Surrogate-model predictions

surrogate r²SCAN+rVV10 run on orthorhombic Y3Ge5 (001) deposited on cubic MgAu (111) finished: interface separation energy = 1.69 J/m2
surrogate r²SCAN+rVV10 run on cubic MgS (100) deposited on orthorhombic GeF2 (100) finished: interface separation energy = 0.46 J/m2
surrogate r²SCAN+rVV10 run on cubic YZn (100) deposited on hexagonal GaN (10-10) (remark: this method failed a lab check: work of separation) finished: interface separation energy = 2.64 J/m2
surrogate r²SCAN+rVV10 run on CsCl-type TmTl (100) deposited on tetragonal ZrS (001) finished: interface separation energy = 2.06 J/m2
surrogate r²SCAN+rVV10 run on Sc (0001) bonded to ZnWO4 (010) (remark: this method failed a lab check: a work of adhesion's change between two substrates) finished: work of interfacial separation per unit area = 3.27 J/m2
surrogate r²SCAN+rVV10 run on rhombohedral NaHoS2 (10-14) deposited on cubic AlP (110) finished: interface separation energy = 0.81 J/m2
surrogate r²SCAN+rVV10 run on trigonal PtSe2 (0001) deposited on hexagonal LaSeF (0001) (remark: this method failed a lab check: work of separation) finished: interface separation energy = 0.23 J/m2
surrogate r²SCAN+rVV10 run on hexagonal AlN (10-10) deposited on tetragonal YPO4 (110) finished: interface separation energy = 1.11 J/m2
surrogate r²SCAN+rVV10 run on cubic HfO2 (110) deposited on trigonal La2O3 (0001) finished: interface separation energy = 2.04 J/m2
surrogate r²SCAN+rVV10 run on Ag (001) bonded to PtSi (011) (remark: this method has passed no lab check, and failed one on pairs that react) finished: work of interfacial separation per unit area = 2.17 J/m2
surrogate r²SCAN+rVV10 run on fcc Cu (111) deposited on hexagonal SrAgP (10-14) (remark: this method failed a lab check: work of separation) finished: interface separation energy = 1.64 J/m2
surrogate r²SCAN+rVV10 run on cubic TmMg (100) deposited on tetragonal ZrO2 (100) (remark: this method failed a lab check: work of separation) finished: interface separation energy = 1.93 J/m2